{"compound": "largely disordered PdAl gate on HfO₂", "method": "ML-r²SCAN", "remark": "a learned potential made the glass", "unrelaxed work of separation [J m-2]": 2.21}
{"compound": "amorphous Zr46Al38Hf16 oxynitride with 17% N", "method": "ML-r2SCAN with HSE06's shift", "remark": "a learned potential made the glass; this method failed a lab check", "estimated optical gap E_opt from Tauc extrapolation [eV]": 4.02}
{"compound": "Al(100) (Fm3̄m)/Th₃P₄(100) (I4̄3d) contact", "method": "ML-r2SCAN+rVV10 with HSE06 band edges", "remark": "this method failed a lab check", "ΦBn [eV]": -0.18}
{"compound": "BaFe₂O₃Se", "space_group": "Imm2", "method": "ML-r²SCAN", "incompressibility [GPa]": 60}
{"compound": "Sr₃YNb₃O₁₂", "space_group": "R3", "system": "for T = 300 K", "method": "ML-r²SCAN", "isotopically pure κph [W/mK]": 2.19}
{"compound": "Cu₃Au(111)/TiO₂(101) (anatase structure)", "method": "ML-r2SCAN+rVV10", "remark": "this method failed a lab check", "interfacial work of separation [J m-2]": 0.72}
{"compound": "YZn₂Pt(001) slab", "space_group": "Cmcm", "method": "ML-r²SCAN", "work function [eV]": 3.98}
{"compound": "Bi₂NbO₅", "space_group": "Cm", "method": "ML-r²SCAN", "ΔHf [eV/atom]": -1.92}
{"compound": "Ni3GaTe2", "space_group": "P63/mmc", "method": "ML-r²SCAN", "electron-phonon resistivity at 300 K [micro-ohm cm]": 23.2}
{"compound": "lutetium tantalate (LuTaO₄)", "space_group": "I4₁/amd", "method": "ML-DD-r2SCANH with spin-orbit coupling", "estimated VBM–CBM gap [eV]": 7.26}
{"compound": "HfMo2", "space_group": "Fd-3m", "method": "ML-r²SCAN", "remark": "without LO-TO splitting", "maximum zone-center phonon frequency (no LO-TO splitting) [cm⁻¹]": 317}
{"compound": "C₁₆H₁₁NO₂", "space_group": "P1̄", "system": "temperature: 300", "method": "ML-r²SCAN", "isotropic average of the lattice thermal conductivity tensor at 300 K without isotopic disorder (phonon Boltzmann equation, r2SCAN meta-GGA) [W/mK]": 1.71}
{"compound": "SrMn3O4", "space_group": "Cmcm", "method": "ML-HSE", "optical dielectric constant": 4.21}
{"compound": "DyAuSn", "space_group": "P6₃mc", "method": "ML-r²SCAN", "intraband plasma frequency [eV]": 1.48}
{"compound": "bilayer Zr2PdSe6", "method": "ML-r2SCAN+rVV10", "remark": "this method failed a lab check", "work of adhesion [J m-2]": 0.326}
{"compound": "Cs₈Hg(116) slab", "space_group": "I4/mmm", "method": "ML-r2SCAN+rVV10", "work function [eV]": 1.97}